Surrogate-model predictions

[surrogate r2SCAN+rVV10] P4/nmm ZrSiSe(001) on P-3m1 CaZn2As2(10-11) (remark: this method failed a lab check: work of separation): work of separation (WoS) = 0.39 J m⁻²
[surrogate r2SCAN+rVV10] Pnma Bi2S3(100)/Cmc2_1 Sr2Nb2O7(010) junction: work of separation (WoS) = 0.43 J m⁻²
[surrogate r2SCAN+rVV10] Cmcm Hf3AlN(010)/P6_3/mmc ScAl3C3(0001) junction (remark: this method failed a lab check: work of separation): work of separation (WoS) = 2.35 J m⁻²
[surrogate r2SCAN+rVV10] Be(0001)/HfO2(−111) (baddeleyite structure) (remark: this method failed a lab check: a work of adhesion's change between two substrates): interfacial cleavage energy = 1.18 J m⁻²
[surrogate r2SCAN+rVV10] Ir(111) on SnO2(100) (rutile structure) (remark: this method failed a lab check: a work of adhesion's change between two substrates): interfacial cleavage energy = 1.58 J m⁻²
[surrogate r2SCAN+rVV10] Ima2 Ba2In2O5(100)/Pnma BaCeO3(001) junction: work of separation (WoS) = 1.97 J m⁻²
[surrogate r2SCAN+rVV10] CuAu(101)/Al-ended Ta2AlC(0001) (211 MAX structure) (remark: this method has passed no lab check, and failed one on pairs that react): interfacial cleavage energy = 3.11 J m⁻²
[surrogate r2SCAN+rVV10] P3_221 SiO2(10-10)/Pnna BiTaO4(010) junction: work of separation (WoS) = 1.93 J m⁻²
[surrogate r2SCAN+rVV10] Pm-3m LaZn(110) on Cmc21 Ge2ON2(110) (remark: this method failed a lab check: work of separation): work of separation (WoS) = 3.28 J m⁻²
[surrogate r2SCAN+rVV10] Pm-3m YPt3(111) on Pm-3m Ti3AlC(100): work of separation (WoS) = 3.6 J m⁻²
[surrogate r2SCAN+rVV10] Fm-3m Co2FeAl(100)/I4/mmm Mn3Ga(001) junction: work of separation (WoS) = 5.18 J m⁻²
[surrogate r2SCAN+rVV10] Pn-3m Cu2O(110) on Cc Cu2GeS3(010): work of separation (WoS) = 1.22 J m⁻²
[surrogate r2SCAN+rVV10] P6_3/mmc Ti2GaN(0001)/I4/mmm NbGa3(112) junction: work of separation (WoS) = 4.02 J m⁻²
[surrogate r2SCAN+rVV10] I4/mcm CoSn2(110)/C2/m In2Si2O7(010) junction (remark: this method failed a lab check: work of separation): work of separation (WoS) = 1.54 J m⁻²
[surrogate r2SCAN+rVV10] Cmcm Y3Ge4(001) on I4/m Ti5Te4(100): work of separation (WoS) = 0.74 J m⁻²
[surrogate r2SCAN+rVV10] P6_3/mcm Hf5Ge3(10-11)/Fm-3m Pd(111) junction: work of separation (WoS) = 4.49 J m⁻²